{"compound": "orthorhombic Sc3Al3Zn2Ga3Au", "space_group": "Pmmm", "method": "ML-r2SCAN meta-GGA", "interband ε2 (1 eV)": 28.5}
{"compound": "tetragonal Th3Ga2", "space_group": "P4/mbm", "method": "ML-r2SCAN meta-GGA", "interband ε2 (1 eV)": 54.6}
{"compound": "orthorhombic Y2CoRhGa", "space_group": "Imm2", "method": "ML-r2SCAN meta-GGA", "interband ε2 (1 eV)": 33.3}
{"compound": "rhombohedral Ba2Ni2Pd", "space_group": "R-3m", "method": "ML-r2SCAN+rVV10", "interband ε2 (1 eV)": 20.5}
{"compound": "cubic NpW3", "space_group": "Pm-3m", "method": "ML-r2SCAN meta-GGA", "interband ε2 (1 eV)": 51.8}
{"compound": "rhombohedral GaGe2", "space_group": "R-3m", "method": "ML-r2SCAN meta-GGA", "interband ε2 (1 eV)": 5.48}
{"compound": "MgZr2ZnPd7", "space_group": "P-421m", "method": "ML-r2SCAN meta-GGA", "interband ε2 (1 eV)": 27.1}
{"compound": "Rh3RuB2", "space_group": "C2/m", "method": "ML-r2SCAN meta-GGA", "interband ε2 (1 eV)": 55.9}
{"compound": "orthorhombic Ru3Ca2Cu", "space_group": "Immm", "method": "ML-r2SCAN meta-GGA", "interband ε2 (1 eV)": 21.9}
{"compound": "tetragonal Nb14SiTi", "space_group": "P4/mmm", "method": "ML-r2SCAN meta-GGA", "interband ε2 (1 eV)": 47.3}
{"compound": "monoclinic Ti5InFe4Ni2Pt7", "space_group": "C2/m", "method": "ML-r2SCAN meta-GGA", "interband ε2 (1 eV)": 36.6}
{"compound": "Y6GaTi2", "space_group": "Immm", "method": "ML-r2SCAN meta-GGA", "interband ε2 (1 eV)": 36.3}
{"compound": "tetragonal V5Zn2Pt14Au", "space_group": "P4/mmm", "method": "ML-r2SCAN meta-GGA", "interband ε2 (1 eV)": 50.5}
{"compound": "monoclinic Zr4Ni2Al5", "space_group": "P2/m", "method": "ML-r2SCAN meta-GGA", "interband ε2 (1 eV)": 37.2}
{"compound": "monoclinic SPd3B2", "space_group": "Pm", "method": "ML-r2SCAN meta-GGA", "interband ε2 (1 eV)": 17.7}
{"compound": "orthorhombic CrAl6", "space_group": "Cmcm", "method": "ML-r2SCAN meta-GGA", "interband ε2 (1 eV)": 52.5}
{"compound": "rhombohedral La3Rh7Ir2", "space_group": "R-3m", "method": "ML-r2SCAN meta-GGA", "interband ε2 (1 eV)": 52.3}
{"compound": "tetragonal Sc4PdZn3", "space_group": "P4/mmm", "method": "ML-r2SCAN meta-GGA", "interband ε2 (1 eV)": 14.0}
{"compound": "tetragonal Sr2Y2SnPAu2", "space_group": "P4/mmm", "method": "ML-r2SCAN+rVV10", "interband ε2 (1 eV)": 13.3}
{"compound": "monoclinic CdPt4In", "space_group": "P2/m", "method": "ML-r2SCAN meta-GGA", "interband ε2 (1 eV)": 32.4}
{"compound": "orthorhombic La3Ag", "space_group": "Imm2", "method": "ML-r2SCAN meta-GGA", "interband ε2 (1 eV)": 51.6}
{"compound": "tetragonal Ni2PtAl3", "space_group": "P4/mmm", "method": "ML-r2SCAN meta-GGA", "interband ε2 (1 eV)": 7.4}
{"compound": "cubic Ba3SbTe", "space_group": "Pm-3m", "method": "ML-r2SCAN+rVV10", "interband ε2 (1 eV)": 2.42}
{"compound": "monoclinic Ca2In4Fe17Tc12Pt4", "space_group": "C2/m", "method": "ML-r2SCAN meta-GGA", "interband ε2 (1 eV)": 47.8}